# Neural-network predictions for possibly hypothetical materials

Formula & Symmetry & Case & Theory & Remark & Result \\
\hline
Ca3SeS2 & Immm & - & ML-r²SCAN & - & static k value 11 \\
ordered Hf0.5Zr2.5Se2 & C2/m, no. 12 & - & ML-r²SCAN & - & ρ(300 K) 85 micro-ohm cm \\
ZnS & R-3m & As on S's site & ML-DD-RSH-CAM & further charges may be stable & (0/−1) thermodynamic transition level above the valence band edge 1.8 eV \\
Ba2GeFe4SnO12 & Pmm2, no. 25 & - & ML-r²SCAN & - & ion-clamped dielectric constant (r²SCAN) 4.4 \\
Sb3VS4 & P-43m, no. 215 & S self-interstitial & ML-r2SCAN with HSE06 band edges & further charges may be stable & (+1/0) thermodynamic transition level above the valence band edge 0.4 eV \\
LaPt2 on diamond(001) & - & - & ML-r2SCAN with HSE06 band edges & this method failed a lab check & E_c − E_F at the interface 4.2 eV \\
CdGeP2 & I-42d & Sb on Ge's site & ML-HSE06 & further charges may be stable & (0/−1) thermodynamic transition level above the valence band edge 1.6 eV \\
SnGaPO6 & P2_1/c, no. 14 & - & ML-r²SCAN & - & high-frequency dielectric constant 3.5 \\